1. orthorhombic RbInMo2O8 (Pnma, #62), In vacancy defect (VIn): ML-HSE (remark: further charges may be stable) transition level above valence band (0/-1) 1.93 eV
2. tetragonal CuAlSe2 (P-4m2, #115), antisite Al on the Se sublattice (AlSe): ML-r²SCAN with HSE06 band edges (remark: further charges may be stable) transition level above valence band (0/-1) 1.39 eV
3. monoclinic SrSn(PO4)2 (C2/c, #15), N dopant on an O site (NO): ML-r²SCAN with HSE06 band edges (remark: further charges may be stable) transition level above valence band (0/-1) 2.72 eV
4. rhombohedral Ag3AsO4 (R3c, #161), B dopant on an As site (BAs): ML-r²SCAN+rVV10 with HSE06 band edges (remark: further charges may be stable) transition level above valence band (0/-1) 0.90 eV
5. orthorhombic MgCd4Te5 (Pbcm, #57), N dopant on a Te site (NTe): ML-r²SCAN+rVV10 with HSE06 band edges (remark: further charges may be stable) transition level above valence band (0/-1) 0.09 eV
6. monoclinic MnAlSi (C2/c, #15), Si vacancy defect (VSi): ML-HSE (remark: further charges may be stable) transition level above valence band (0/-1) 0.38 eV
7. hexagonal YAl3N4 (P6_3mc, #186), interstitial N (N_{i}): ML-HSE (remark: further charges may be stable) transition level above valence band (0/-1) 2.04 eV
8. wurtz-kesterite Ag2ZnSiS4, Ag vacancy defect (VAg): ML-HSE (remark: further charges may be stable) transition level above valence band (0/-1) 0.15 eV
9. tetragonal Ag2AlGaTe4 (I-4, #82), Ag vacancy defect (VAg): ML-r²SCAN+rVV10 with HSE06 band edges (remark: further charges may be stable) transition level above valence band (0/-1) 0.04 eV
10. rhombohedral MnCr2HfS6 (R3, #146), N dopant on a S site (NS): ML-r²SCAN with HSE06 band edges (remark: further charges may be stable) transition level above valence band (0/-1) 0.16 eV
11. CuAl3P2Se2 (P-4m2), N on Se's site: ML-r²SCAN with HSE06 band edges (remark: further charges may be stable) transition level above valence band (0/-1) 0.63 eV
12. orthorhombic InGaAlSb3 (Imm2, #44), Fe dopant on a Sb site (FeSb): ML-DD-RSH-CAM (remark: further charges may be stable) transition level above valence band (0/-1) 0.10 eV
13. Sm3Au3Bi4 (I-43d), Ni on Bi's site: ML-HSE (remark: further charges may be stable; 4f levels left out) transition level above valence band (0/-1) 0.17 eV
14. orthorhombic NaLiSr4BiAsTe2 (Pmmn, #59), Te vacancy defect (VTe): ML-HSE (remark: further charges may be stable) transition level above valence band (0/-1) 1.79 eV
15. monoclinic YGa3N4 (Cm, #8), interstitial N (N_{i}): ML-r²SCAN with HSE06 band edges (remark: further charges may be stable) transition level above valence band (0/-1) 1.93 eV
16. monoclinic Cu2CdSiSe2S2 (C2, #5), Ga dopant on a Si site (GaSi): ML-HSE (remark: further charges may be stable) transition level above valence band (0/-1) 0.08 eV
17. monoclinic Ag2Ga2SeS3 (C2, #5), N dopant on a Se site (NSe): ML-r²SCAN with HSE06 band edges (remark: further charges may be stable) transition level above valence band (0/-1) 0.47 eV
18. monoclinic ZnBaO2 (Cm, #8), Li dopant on a Zn site (LiZn): ML-DD-RSH-CAM (remark: further charges may be stable) transition level above valence band (0/-1) 1.67 eV
19. tetragonal MgHfN2 (I4_1/amd, #141), C dopant on a N site (CN): ML-HSE (remark: further charges may be stable) transition level above valence band (0/-1) 0.53 eV
20. hexagonal Sc2O2S (P6_3/mmc, #194), Be dopant on a S site (BeS): ML-r²SCAN with HSE06 band edges (remark: further charges may be stable) transition level above valence band (0/-1) 2.67 eV
21. Ba2Si5N8 (Pmn21), Al on Si's site: ML-HSE (remark: further charges may be stable) transition level above valence band (0/-1) 0.66 eV
22. AgZn2InS4 (I-42m), Ag vacancy: ML-DD-RSH-CAM (remark: further charges may be stable) transition level above valence band (0/-1) 0.28 eV
23. tetragonal NaZnP (P4/nmm, #129), N dopant on a P site (NP): ML-HSE (remark: further charges may be stable) transition level above valence band (0/-1) 1.67 eV
24. triclinic Po2O3F2 (P-1, #2), C dopant on an O site (CO): ML-HSE (remark: further charges may be stable) transition level above valence band (0/-1) 2.60 eV
25. monoclinic CuInW2O8 (C2/c, #15), N dopant on an O site (NO): ML-HSE (remark: further charges may be stable) transition level above valence band (0/-1) 0.32 eV
26. orthorhombic CaF2, Ni dopant on a Ca site (NiCa): ML-HSE (remark: further charges may be stable) transition level above valence band (0/-1) 6.67 eV
27. tetragonal Pb4ZrTi3O12 (I4mm, #107), N dopant on an O site (NO): ML-HSE (remark: further charges may be stable) transition level above valence band (0/-1) 0.70 eV
28. triclinic Rb12Zn3Po10Te5 (P-1, #2), Rb vacancy defect (VRb): ML-r²SCAN with HSE06 band edges (remark: further charges may be stable) transition level above valence band (0/-1) 0.37 eV
29. rhombohedral MgZnSeS (R3m, #160), N dopant on a S site (NS): ML-r²SCAN+rVV10 with HSE06 band edges (remark: further charges may be stable) transition level above valence band (0/-1) 0.36 eV
30. monoclinic Cu2ZnSiSe2S2 (C2, #5), As dopant on a Si site (AsSi): ML-r²SCAN with HSE06 band edges (remark: further charges may be stable) transition level above valence band (0/-1) 1.36 eV
31. Li2MgZnAs2 (P-4m2), Zr on As's site: ML-HSE (remark: further charges may be stable) transition level above valence band (0/-1) 1.00 eV
32. M'-GdTaO4, Al dopant on a Gd site (AlGd): ML-r²SCAN with HSE06 band edges (remark: further charges may be stable) transition level above valence band (0/-1) 4.83 eV